Q: What does ML-r²SCAN give for Sc4Ti3SnS14 [R-3m]?
A: The shear modulus is 29.5 GPa.

Task: estimate the ML-r²SCAN result for tetragonal Ca2CuGe3Pt4 [#115].
Answer: shear modulus 22.7 GPa